Task: estimate the ML-r²SCAN with hybrid band edges result for amorphous Lu₀.₆La₀.₄O₁.₅/gallium nitride (remark: a learned potential made the glass; this method failed a lab check).
Answer: conduction band offset (barrier for electrons) 1.56 eV

Task: estimate the ML-r²SCAN with hybrid band edges result for amorphous Al1O1.09N0.27 on InP (remark: a learned potential made the glass; this method failed a lab check).
Answer: conduction band offset (barrier for electrons) 2.55 eV

Q: What does ML-r²SCAN with hybrid band edges give for amorphous Sc₀.₈Nd₀.₂O₁.₂₉N₀.₁₄/InGaAs₂ (remark: a learned potential made the glass; this method failed a lab check; 4f levels left out)?
A: The conduction band offset (barrier for electrons) is 2.59 eV.

Task: estimate the ML-r²SCAN with hybrid band edges result for amorphous Ge₀.₇Sc₀.₃O₁.₃₅N₀.₃₄/gallium nitride (remark: a learned potential made the glass; this method failed a lab check).
Answer: conduction band offset (barrier for electrons) 1.13 eV